orthorhombic MoAl2O6 (010) in Pmn2_1
functional: ML-DFT (r2SCAN)
ionization potential: 7.89 eV

trigonal ScPrO3 (10-10) in P-3m1
functional: an ML model of the study of adsorption in HSE06+D4 (starting from r2SCAN's structures)
OH adsorption energy (HSE06+D4): 0.79 eV

SrxCa1−xTiO3 (x = 0.5)/LaxY1−xGaO3 (x = 0.5) heterojunction on KNbO3(001)
functional: an ML model of a dielectric-dependent hybrid+SOC
remark: this method failed a lab check
VBM of Sr0.5Ca0.5TiO3 relative to La0.5Y0.5GaO3: 0.33 eV

amorphous C0.66H0.34 (density 2.618 g/cm³)
functional: ML-r2SCAN+rVV10
remark: a learned potential made the glass
modulus of elasticity in tension: 471 GPa

β-(AlxGa1−x)2O3 (x = 0.375)/β-Al0.5In0.25Ga1.25O3 heterojunction on β-AlGaO3(001)
functional: an ML model of a dielectric-dependent hybrid+SOC
remark: this method failed a lab check
VBM of β-Al0.75Ga1.25O3 relative to β-Al0.5In0.25Ga1.25O3: -0.18 eV

rhombohedral Ag2HgTeO6 in R-3
functional: ML-DFT (r2SCAN)
Drude plasma energy ħΩ_p: 1.07 eV

cubic K2NiF6 in Fm-3m
functional: ML-hybrid DFT (HSE06)
predicted energy band gap: 4.51 eV

tetragonal CuVMoTeO8 in I-4m2
functional: ML-hybrid DFT (HSE06)
predicted energy band gap: 1.62 eV

cubic Ac4InS3 in Pm-3m
functional: ML-DFT (r2SCAN)
B0: 62 GPa

Ba2SrInAsP in P1
functional: ML-r2SCAN+rVV10
formation energy from the elements: -1.07 eV atom⁻¹

orthorhombic Tl4OF2 in Pbam
functional: ML-hybrid DFT (HSE06)
predicted energy band gap: 1.74 eV

rhombohedral Ca6Ga20In3 in R-3m
functional: ML-DFT (r2SCAN)
rigidity modulus: 24.0 GPa

monoclinic RbWBiO5 in P2_1/c
functional: ML-DFT (r2SCAN)
remark: without LO-TO splitting
maximum zone-center phonon frequency (no LO-TO splitting): 935 1/cm

film of La0.6Sc0.4O1.5 on monolayer MoS2
functional: ML-r2SCAN with hybrid band edges
remark: a learned potential made the glass; this method failed a lab check
ΔEc (La0.6Sc0.4O1.5 relative to MoS2): 3.66 eV

triclinic LaGdNbO5 in P1
functional: ML-hybrid DFT (HSE06)
predicted energy band gap: 1.73 eV

La2Tl3AgBr10 in P-4
functional: ML-r2SCAN+U+rVV10
effective hole mass: 3.20 mₑ

tetragonal MgV2O4 in I4_1/a, neutral O vacancy, O-rich conditions
functional: ML-r2SCAN+U
formation energy: 6.21 eV

InVO4 in P2/c, Sn on In's site
functional: ML-hybrid DFT (HSE06)
remark: further charges may be stable
(+/0) thermodynamic transition level above the valence band edge: 2.46 eV

film of BeS(110) on hexagonal MoS2(0001)
functional: ML-r2SCAN+rVV10 with HSE06 band edges
VBM of BeS relative to MoS2: -1.45 eV

orthorhombic Ga6Ge4O15 in Cmcm
functional: ML-DFT (r2SCAN)
formation energy from the elements: -1.84 eV atom⁻¹

monoclinic As14PdSe20 in C2/m
functional: ML-hybrid DFT (HSE06)
predicted energy band gap: 0.59 eV

BaGa(BO3)F2 in I222
functional: ML-DFT (r2SCAN)
average LTC at 300 K excluding isotope scattering, from r2SCAN Boltzmann transport calculations: 2.02 W/mK

MnCo2SnO6 in R3
functional: ML-r2SCAN+U
CBM effective mass: 2.43 mₑ

tetragonal MgCu3Au4 (100) in I4/mmm
functional: ML-DFT (r2SCAN)
ΔE_OH* (r2SCAN): -0.61 eV